# A fitted model's guesses for materials that may not exist (not calculations)

When Ag<sub>6</sub>As<sub>2</sub>P<sub>2</sub>S<sub>9</sub> in #1 is calculated with ML-DD-RSH-CAM with spin-orbit coupling, the estimated band gap is 2.60 eV.